ML estimates for possibly hypothetical materials.

ML-r²SCAN+rVV10 run on Ca4ZnS5 [I-4] (remark: without LO-TO splitting) finished: highest Γ-point phonon frequency = 307 cm^-1
ML-DFT-r2SCAN run on Ba3GeS [Pm-3m] (remark: without LO-TO splitting) finished: highest Γ-point phonon frequency = 179 cm^-1